To the reader: each result here is what a machine-learned model estimates the named functional would give, not a calculation or measurement. Some random noise has been added.

For substitutional Y on the Ti site in the first coordination shell of an interstitial H atom in anatase TiO2, the surrogate HSE06 association energy (energy released on pairing, with all species neutral) is 3.19 eV.
Using surrogate HSE06, we find that the neutral-pair binding energy (positive when the pair is more stable than its separate neutral parts) for an extra Ru atom between lattice sites adjacent to substitutional Cu in C is 5.7 eV.
What does surrogate HSE06 give for the neutral-pair binding energy (positive when the pair is more stable than its separate neutral parts) of a pair of adjacent defects in zinc-blende GaP comprising an interstitial S atom and substitutional H on the P site? 3.90 eV.
Next is Be at a site normally held by Ti and an interstitial F atom in adjacent positions in the rutile TiO2 lattice, where surrogate HSE06 puts the binding energy (cost of moving the two defects far apart, all species neutral) at 1.44 eV.
